Formula  Symmetry  Method  Estimated band gap with SOC [eV]
BaHfAs2  R-3m  ML-DFT (r2SCAN)  0.0